1. InGaSb2 (001) [zincblende (100)] deposited on BaSnO3 (110): ML-r²SCAN+rVV10 (remark: this method failed a lab check) ideal work of separation 0.97 J/m^2
2. Nb5Si3 (100) deposited on SnTe (100): ML-r²SCAN+rVV10 (remark: this method failed a lab check) ideal work of separation 2.33 J/m^2
3. Pnma Sb2S3(100) on P63/mmc MgMoN2(10-14), fit 2: ML-r²SCAN+rVV10 (remark: this method failed a lab check) ideal work of separation 1.13 J/m^2
4. NiGe (001) deposited on OsSb2 (110): ML-r²SCAN+rVV10 (remark: this method failed a lab check) ideal work of separation 1.76 J/m^2